ML-r²SCAN predicts that TaRu₃ (space group Cm) has a mean linear CTE at room temperature of 6.8 ×10⁻⁶ K⁻¹.
ML-r2SCAN, quasi-harmonic to first order gives Y20Ga3B6 (space group Fm-3m) an average linear CTE at room temperature (r2SCAN) of 10.2 ×10⁻⁶ K⁻¹.
ML-r²SCAN predicts that Ti₃Ge₃Bi₁₃O₃₂ (space group P3̄) has a mean linear CTE at room temperature of 10.4 ×10⁻⁶ K⁻¹.
ML-r2SCAN, quasi-harmonic to first order predicts that Zn₂BPN₄ (space group I4̄) has an average linear CTE at room temperature (r2SCAN) of 4.0 ×10⁻⁶ K⁻¹.
ML-r2SCAN, quasi-harmonic to first order predicts that Na₃Mg₂OsO₆ (space group C2/m) has an average linear CTE at room temperature (r2SCAN) of 13.7 ×10⁻⁶ K⁻¹.
ML-r2SCAN, quasi-harmonic to first order predicts that Ta₁₄Ni₂₁Pd₃W₂ (space group P4/mmm) has an average linear CTE at room temperature (r2SCAN) of 8.0 ×10⁻⁶ K⁻¹.
ML-r2SCAN, quasi-harmonic to first order predicts that Hf₂NbMg (space group Cmcm) has an average linear CTE at room temperature (r2SCAN) of 8.8 ×10⁻⁶ K⁻¹.
ML-r2SCAN, quasi-harmonic to first order predicts that AlSi3Ni6Au2 (space group Cmmm) has an average linear CTE at room temperature (r2SCAN) of 12.8 ×10⁻⁶ K⁻¹.
ML-r2SCAN, quasi-harmonic to first order predicts that Mg5Pd6Ag4Al16 (space group F-43m) has an average linear CTE at room temperature (r2SCAN) of 13.7 ×10⁻⁶ K⁻¹.
ML-r2SCAN, quasi-harmonic to first order predicts that Ba₂Ca₈La₄Cd₂O₁₉ (space group P2₁/m) has an average linear CTE at room temperature (r2SCAN) of 12.2 ×10⁻⁶ K⁻¹.
ML-r2SCAN+U gives MgSnF₆ (magnesium hexafluorostannate) (space group R3̄) a mean linear CTE at room temperature of 23.5 ×10⁻⁶ K⁻¹.
ML-r2SCAN, quasi-harmonic to first order predicts that Pd₅Mn₆ (space group Immm) has an average linear CTE at room temperature (r2SCAN) of 13.4 ×10⁻⁶ K⁻¹.